Estimated by a model fitted to DFT

We ran surrogate r²SCAN+rVV10 on cubic Ir(100) on a hexagonal Ti₂GaN(101̄1) substrate and found that its ideal work of separation is 4.9 J m⁻².

We ran surrogate r²SCAN+rVV10 on orthorhombic Pt₃Ge₂(001) on a hexagonal PdTe(0001) substrate and found that its ideal work of separation is 1.77 J m⁻².

We ran surrogate r²SCAN+rVV10 on antifluorite-structured Li₂O(111) with a Ce(111) overlayer (remark: this method failed a lab check: a work of adhesion's change between two substrates) and found that its ideal work of separation is 0.68 J m⁻².

When CoAl(110) on HfN(001) (rock salt structure) is calculated with surrogate r²SCAN+rVV10 (remark: this method has passed no lab check, and failed one on pairs that react), the ideal work of separation is 3.13 J m⁻².

We ran surrogate r²SCAN+rVV10 on monoclinic MnPS₃(001) on a cubic CsAu(110) substrate and found that its ideal work of separation is 0.36 J m⁻².

When cubic Cu₃Au(111) on a cubic PbSe(111) substrate is calculated with surrogate r²SCAN+rVV10 (remark: this method failed a lab check: work of separation), the ideal work of separation is 0.74 J m⁻².

When Pnma NiSi(001) on Pmc21 ScAlN2(010) [wurtzite (10-10)] is calculated with surrogate r²SCAN+rVV10 (remark: this method failed a lab check: work of separation), the ideal work of separation is 3.75 J m⁻².

We ran surrogate r²SCAN+rVV10 on tetragonal SrZnF₄(112) on a rhombohedral CaCO₃(101̄4) substrate and found that its ideal work of separation is 0.8 J m⁻².

When tetragonal NbRu(110) on a cubic NbFeSb(100) substrate is calculated with surrogate r²SCAN+rVV10 (remark: this method failed a lab check: work of separation), the ideal work of separation is 3.8 J m⁻².

When Pm-3m BaZrO3(100) on Pca21 ZrO2(100) is calculated with surrogate r²SCAN+rVV10, the ideal work of separation is 1.61 J m⁻².

When cubic Ir(111) on a cubic Co₂MnSn(100) substrate is calculated with surrogate r²SCAN+rVV10, the ideal work of separation is 5.06 J m⁻².

When Fddd Ag2SO4(011) on Cmc21 BaMgF4(010) is calculated with surrogate r²SCAN+rVV10, the ideal work of separation is 0.71 J m⁻².

We ran surrogate r²SCAN+rVV10 on cubic CoSi₂(111) on an orthorhombic BaPdS₂(110) substrate (remark: this method failed a lab check: work of separation) and found that its ideal work of separation is 0.76 J m⁻².

When cubic Li₂Te(111) on a tetragonal CaGeN₂(001) substrate is calculated with surrogate r²SCAN+rVV10, the ideal work of separation is 0.82 J m⁻².

We ran surrogate r²SCAN+rVV10 on cubic MgO(100) on a cubic SrO(100) substrate and found that its ideal work of separation is 0.51 J m⁻².

We ran surrogate r²SCAN+rVV10 on trigonal SrZn₂As₂(0001) on a trigonal Ge₂As₂Te₅(0001) substrate and found that its ideal work of separation is 0.57 J m⁻².

We ran surrogate r²SCAN+rVV10 on I-42m V3S(110) on R-3m NaRhO2(10-14) (remark: this method failed a lab check: work of separation) and found that its ideal work of separation is 3.15 J m⁻².

We ran surrogate r²SCAN+rVV10 on cubic Cu(110) on an orthorhombic YF₃(010) substrate (remark: this method failed a lab check: work of separation) and found that its ideal work of separation is 0.55 J m⁻².

When I41/amd HfSiO4(101) on F-43m ZnS(110) is calculated with surrogate r²SCAN+rVV10, the ideal work of separation is 0.93 J m⁻².

When P213 CoSi(110) on Fm-3m ErSb(100) is calculated with surrogate r²SCAN+rVV10, the ideal work of separation is 1.6 J m⁻².

When rhombohedral Ni₃C(101̄4) on a cubic LuPd(100) substrate is calculated with surrogate r²SCAN+rVV10, the ideal work of separation is 4.36 J m⁻².

We ran surrogate r²SCAN+rVV10 on cubic RbH(100) on a cubic MgAl₂O₄(100) substrate and found that its ideal work of separation is 1.53 J m⁻².

We ran surrogate r²SCAN+rVV10 on P63/mmc NiSb(10-10) on Im-3m V(110) and found that its ideal work of separation is 2.99 J m⁻².

We ran surrogate r²SCAN+rVV10 on orthorhombic perovskite-structured CaTiO₃(001) with an Ag(111) overlayer (remark: this method failed a lab check: a work of adhesion's change between two substrates) and found that its ideal work of separation is 0.69 J m⁻².

When cubic PdAs₂(111) on a trigonal AlPO₄(0001) substrate is calculated with surrogate r²SCAN+rVV10 (remark: this method failed a lab check: work of separation), the ideal work of separation is 1.06 J m⁻².

When cubic CaS(100) on an orthorhombic Sr₂Nb₂O₇(010) substrate is calculated with surrogate r²SCAN+rVV10, the ideal work of separation is 0.58 J m⁻².

When Pmmn Cu3Al(100) on Fm-3m YB12(111) is calculated with surrogate r²SCAN+rVV10, the ideal work of separation is 4.22 J m⁻².

When Fm-3m YSe(100) on Imm2 Cu2GeTe3(010) is calculated with surrogate r²SCAN+rVV10, the ideal work of separation is 0.85 J m⁻².

When cubic CdF₂(111) on an orthorhombic Ca₃VN₃(001) substrate is calculated with surrogate r²SCAN+rVV10, the ideal work of separation is 2 J m⁻².

We ran surrogate r²SCAN+rVV10 on monoclinic Ti₈Se₃(201̄) on a tetragonal Pt₂Si(101) substrate and found that its ideal work of separation is 4.26 J m⁻².

We ran surrogate r²SCAN+rVV10 on cubic Co₂MnSn(111) on an orthorhombic Si₂N₂O(110) substrate (remark: this method failed a lab check: work of separation) and found that its ideal work of separation is 2.44 J m⁻².

When hexagonal NdGa₂(101̄2) on a hexagonal V₂AlC(0001) substrate is calculated with surrogate r²SCAN+rVV10, the ideal work of separation is 3.36 J m⁻².